These calculated values have been blurred a little, so none is exact

Crystal & Space group & Case & Method & Remark & Result \\
\hline
monoclinic HfO2 & P21/c & Y on Hf's site next to interstitial Li & approximate HSE06 & - & complex binding energy (Fermi level in the middle of the gap, > 0 is attractive) 0.6 eV \\
ordered Hf0.5Zr0.5O2 & Pc & La-Y pair (La(Zr)–Y(Zr)), modeled as an ordered alloy & approximate HSE06 & - & complex binding energy (La(Zr)^× + Y(Zr)^× -> (La(Zr)-Y(Zr))^×, > 0 is attractive) 0.4 eV \\
zinc-blende GaAs & - & Zr(i) migration, charge state +1, unpaired electrons: 3 & approximate HSE06 & If the spin changes on the way, to 1 unpaired electrons, the barrier in r2SCAN could be as low as 1.26 eV & 3D migration energy barrier E_m 2 eV \\
zinc-blende GaP & - & As(i) migration, charge state -1 & approximate r2SCAN & - & 3D migration energy barrier E_m 0.85 eV \\
diamond-cubic Ge & Fd-3m & Al-O pair (Al(Ge)–O(i)) & approximate HSE06 & - & complex binding energy (Fermi level at the valence band maximum, > 0 is attractive) 0.69 eV \\
α-Al2O3 & - & C-Hf pair (C(O)–Hf(Al)) & approximate HSE06 & C_O–Hf_Al(-3) has rearranged away from the named sites; the host may rearrange around C_O–Hf_Al(-3) & transition level ε(3-/1-) measured from the VBM 7.76 eV \\
A-La2O3 & - & Al-H pair (Al(La)–H(i)) & approximate HSE06 & - & transition level ε(1-/1+) measured from the VBM 3.6 eV \\
InGaZnO4 & P2/m & N-N pair (N(O)–N(O)), modeled as an ordered alloy & approximate HSE06 & - & complex binding energy (N(O)′ + N(O)^× -> (N(O)-N(O))′, > 0 is attractive) -0.07 eV \\